Estimates, from a fitted model

For each compound: ML-estimated band gap [eV]; ML-estimated melting point [K]
In5Se5Cl0.97O0.03 = 1.13 1000
Sr3N2 = 0.99 1500
Cs3Sb1.7In0.3F9 = 5.00 790
Mn3Ge3Bi8Te18 = 0.22 850
Cu3TlFeTeS3 = 0.78 960
Cs2Sn0.97In0.14I5.86 [#225] = 1.16 710
Ba2Ni0.75Cu0.25O3 [#71] = 1.65 1700
NiAgAs3PbS7 = 1.30 830